# Output of a DFT surrogate for real and hypothetical materials (not first-principles results)

Q: What does ML-r2SCAN+rVV10 give for NbTaSe3S3 (#1)?
A: The arithmetic mean of the phonon frequencies is 211 cm^-1.

Task: estimate the ML-r2SCAN meta-GGA result for YSc7O12 (#24).
Answer: arithmetic mean of the phonon frequencies 370 cm^-1

Q: What does ML-r2SCAN meta-GGA give for MgP2 (#96)?
A: The arithmetic mean of the phonon frequencies is 271 cm^-1.

Q: What does ML-r2SCAN meta-GGA give for SrLaTe2F (P4/nmm)?
A: The arithmetic mean of the phonon frequencies is 122 cm^-1.

Q: What does ML-r2SCAN meta-GGA give for AlMg2Ge2P5 (#4)?
A: The arithmetic mean of the phonon frequencies is 263 cm^-1.

Task: estimate the ML-r2SCAN meta-GGA result for Ga6Fe6Y (#71).
Answer: arithmetic mean of the phonon frequencies 184 cm^-1

Q: What does ML-r2SCAN meta-GGA give for RhCo3N (#221)?
A: The arithmetic mean of the phonon frequencies is 260 cm^-1.

Q: What does ML-r2SCAN meta-GGA give for TaTlO3 (#221)?
A: The arithmetic mean of the phonon frequencies is 278 cm^-1.

Task: estimate the ML-r2SCAN meta-GGA result for BaSe (#186).
Answer: arithmetic mean of the phonon frequencies 95 cm^-1

Task: estimate the ML-r2SCAN meta-GGA result for La3YIn20Si3Sn (#191).
Answer: arithmetic mean of the phonon frequencies 102 cm^-1

Q: What does ML-r2SCAN meta-GGA give for VAg3Ge2S2 (#35)?
A: The arithmetic mean of the phonon frequencies is 163 cm^-1.

Q: What does ML-r2SCAN meta-GGA give for Ga4SrSe7 (#31)?
A: The arithmetic mean of the phonon frequencies is 149 cm^-1.

Q: What does ML-r2SCAN+rVV10 give for Cs3Te2S (P31m)?
A: The arithmetic mean of the phonon frequencies is 84 cm^-1.

Task: estimate the ML-r2SCAN+U result for MoSnO4 (#62).
Answer: arithmetic mean of the phonon frequencies 346 cm^-1

Task: estimate the ML-r2SCAN+U result for CrGd3O7 (#19).
Answer: arithmetic mean of the phonon frequencies 328 cm^-1

Task: estimate the ML-r2SCAN meta-GGA result for CrAgSeF2 (#123).
Answer: arithmetic mean of the phonon frequencies 206 cm^-1

Q: What does ML-r2SCAN meta-GGA give for Au2Pd5Mg7Ba (#12)?
A: The arithmetic mean of the phonon frequencies is 154 cm^-1.

Task: estimate the ML-r2SCAN+U result for V2CrAgO7 (#13).
Answer: arithmetic mean of the phonon frequencies 386 cm^-1

Q: What does ML-r2SCAN meta-GGA give for AuCuK4As2 (#12)?
A: The arithmetic mean of the phonon frequencies is 112 cm^-1.

Q: What does ML-r2SCAN meta-GGA give for Al2Sc (#194)?
A: The arithmetic mean of the phonon frequencies is 238 cm^-1.

Task: estimate the ML-r2SCAN meta-GGA result for ScHfErO5 (#14).
Answer: arithmetic mean of the phonon frequencies 347 cm^-1

Q: What does ML-r2SCAN meta-GGA give for Co3Al2V5 (#166)?
A: The arithmetic mean of the phonon frequencies is 246 cm^-1.

Task: estimate the ML-r2SCAN meta-GGA result for MoAg2O4 (#227).
Answer: arithmetic mean of the phonon frequencies 287 cm^-1

Q: What does ML-r2SCAN meta-GGA give for MgK2F4 (#14)?
A: The arithmetic mean of the phonon frequencies is 234 cm^-1.

Q: What does ML-r2SCAN meta-GGA give for Fe2Ni3Ge (P-3m1)?
A: The arithmetic mean of the phonon frequencies is 188 cm^-1.

Task: estimate the ML-r2SCAN meta-GGA result for Rh4Pt2In9 (#164).
Answer: arithmetic mean of the phonon frequencies 120 cm^-1

Q: What does ML-r2SCAN meta-GGA give for Zn2Ca2O2TeS (#156)?
A: The arithmetic mean of the phonon frequencies is 223 cm^-1.

Q: What does ML-r2SCAN meta-GGA give for V5Al2B3 (R-3m)?
A: The arithmetic mean of the phonon frequencies is 384 cm^-1.

Q: What does ML-r2SCAN+U give for FeSc2O4 (I41/amd)?
A: The arithmetic mean of the phonon frequencies is 350 cm^-1.

Task: estimate the ML-r2SCAN+U result for Nb2CoSr3O9 (#4).
Answer: arithmetic mean of the phonon frequencies 310 cm^-1

Q: What does ML-r2SCAN+rVV10 give for WVScO7 (#2)?
A: The arithmetic mean of the phonon frequencies is 400 cm^-1.

Q: What does ML-r2SCAN meta-GGA give for SnNi4ScHf2La2 (#148)?
A: The arithmetic mean of the phonon frequencies is 129 cm^-1.